# Properties predicted by machine learning

RbTlZrSe<sub>3</sub> (space group No. 11) was studied in ML-r2SCAN+rVV10, where its conduction-band effective mass equals 0.99 mₑ.

SrGe<sub>2</sub>O<sub>3</sub>As<sub>2</sub> (space group No. 14) was studied in ML-r²SCAN, where its conduction-band effective mass equals 0.56 mₑ.

Within ML-r2SCAN+rVV10, NbTeBr<sub>3</sub> (space group No. 13) is found to have a conduction-band effective mass of 1.73 mₑ.

Within ML-r²SCAN, ReTcTe<sub>4</sub> (space group No. 2) is found to have a conduction-band effective mass of 1.07 mₑ.

Ba<sub>7</sub>Ca<sub>2</sub>Mn<sub>3</sub>Cr<sub>2</sub>O<sub>20</sub> (space group No. 12) was studied in ML-r2SCAN+U, where its conduction-band effective mass equals 16.4 mₑ.

C<sub>5</sub>H<sub>6</sub>N<sub>6</sub>S<sub>4</sub> (space group No. 2) was studied in ML-r2SCAN+rVV10, where its conduction-band effective mass equals 5.2 mₑ.

ZnLa<sub>2</sub>O<sub>4</sub> (space group No. 71) was studied in ML-r²SCAN, where its conduction-band effective mass equals 0.62 mₑ.

Cd(OH)F (space group P212121) was studied in ML-r²SCAN, where its conduction-band effective mass equals 0.38 mₑ.